{"compound": "monolayer BiOCl on NiSi2(111)", "method": "ML-r2SCAN+rVV10", "unrelaxed work of adhesion [J/m2]": 0.25}
{"compound": "monolayer MoTe2 contacted by Pd(111)", "method": "ML-r2SCAN+rVV10", "unrelaxed work of adhesion [J/m2]": 1.59}
{"compound": "monolayer SnO on HfTe2", "method": "ML-r2SCAN+rVV10", "unrelaxed work of adhesion [J/m2]": 0.20}
{"compound": "monolayer GaS contacted by TiC(100)", "method": "ML-r2SCAN+rVV10", "unrelaxed work of adhesion [J/m2]": 0.42}
{"compound": "monolayer MoSi2N4 contacted by Ag(111)", "method": "ML-r2SCAN+rVV10", "unrelaxed work of adhesion [J/m2]": 0.45}
{"compound": "monolayer MoSSe (S side down) contacted by Pb(100)", "method": "ML-r2SCAN+rVV10", "unrelaxed work of adhesion [J/m2]": 0.42}
{"compound": "monolayer TiS3 contacted by Re(10-10)", "method": "ML-r2SCAN+rVV10", "unrelaxed work of adhesion [J/m2]": 5.09}
{"compound": "monolayer PbI2 contacted by Y(0001)", "method": "ML-r2SCAN+rVV10", "unrelaxed work of adhesion [J/m2]": 3.15}
{"compound": "monolayer Bi2Te3 contacted by PtTe", "method": "ML-r2SCAN+rVV10", "unrelaxed work of adhesion [J/m2]": 0.31}
{"compound": "monolayer HfSe2 on TaC(100)", "method": "ML-r2SCAN+rVV10", "unrelaxed work of adhesion [J/m2]": 0.92}
{"compound": "monolayer PdS2 contacted by ZrC(100)", "method": "ML-r2SCAN+rVV10", "unrelaxed work of adhesion [J/m2]": 0.81}
{"compound": "monolayer PtS2 contacted by RhTe2", "method": "ML-r2SCAN+rVV10", "unrelaxed work of adhesion [J/m2]": 0.34}
{"compound": "monolayer ZrNCl contacted by Re(0001)", "method": "ML-r2SCAN+rVV10", "unrelaxed work of adhesion [J/m2]": 0.45}
{"compound": "monolayer ZrSe2 contacted by Ir(111)", "method": "ML-r2SCAN+rVV10", "unrelaxed work of adhesion [J/m2]": 1.40}
{"compound": "monolayer GaTe contacted by RuAl(110)", "method": "ML-r2SCAN+rVV10", "unrelaxed work of adhesion [J/m2]": 1.36}
{"compound": "monolayer arsenene contacted by Sc(0001)", "method": "ML-r2SCAN+rVV10", "unrelaxed work of adhesion [J/m2]": 4.70}
{"compound": "monolayer InSe contacted by Pb(100)", "method": "ML-r2SCAN+rVV10", "unrelaxed work of adhesion [J/m2]": 0.30}
{"compound": "monolayer PtS2 contacted by Ni(100)", "method": "ML-r2SCAN+rVV10", "unrelaxed work of adhesion [J/m2]": 2.09}
{"compound": "monolayer SnSe2 contacted by ZrN(100)", "method": "ML-r2SCAN+rVV10", "unrelaxed work of adhesion [J/m2]": 2.42}
{"compound": "monolayer GaTe contacted by Fe(100)", "method": "ML-r2SCAN+rVV10", "unrelaxed work of adhesion [J/m2]": 1.55}
{"compound": "monolayer MoSSe (S side down) on Cd(10-10)", "method": "ML-r2SCAN+rVV10", "unrelaxed work of adhesion [J/m2]": 0.47}
{"compound": "monolayer h-BN on Bi(0001)", "method": "ML-r2SCAN+rVV10", "unrelaxed work of adhesion [J/m2]": 0.23}
{"compound": "monolayer SnS contacted by TiS2", "method": "ML-r2SCAN+rVV10", "unrelaxed work of adhesion [J/m2]": 0.40}
{"compound": "monolayer α-In2Se3 (tetrahedral In down) on Ga(010)", "method": "ML-r2SCAN+rVV10", "unrelaxed work of adhesion [J/m2]": 0.47}
{"compound": "monolayer GeS contacted by Nb2CS2", "method": "ML-r2SCAN+rVV10", "unrelaxed work of adhesion [J/m2]": 0.35}
{"compound": "monolayer GaS contacted by Al(100)", "method": "ML-r2SCAN+rVV10", "unrelaxed work of adhesion [J/m2]": 0.27}
{"compound": "monolayer SnSe2 contacted by Ru(10-10)", "method": "ML-r2SCAN+rVV10", "unrelaxed work of adhesion [J/m2]": 6.08}
{"compound": "monolayer SnSe contacted by TaC(100)", "method": "ML-r2SCAN+rVV10", "unrelaxed work of adhesion [J/m2]": 0.85}
{"compound": "monolayer HfSe2 contacted by NiAl(110)", "method": "ML-r2SCAN+rVV10", "unrelaxed work of adhesion [J/m2]": 0.50}
{"compound": "monolayer WSe2 contacted by Td-MoTe2", "method": "ML-r2SCAN+rVV10", "unrelaxed work of adhesion [J/m2]": 0.27}
{"compound": "monolayer MoSi2N4 contacted by NiSi2(111)", "method": "ML-r2SCAN+rVV10", "unrelaxed work of adhesion [J/m2]": 0.31}
{"compound": "monolayer SnSe on Pb(110)", "method": "ML-r2SCAN+rVV10", "unrelaxed work of adhesion [J/m2]": 0.53}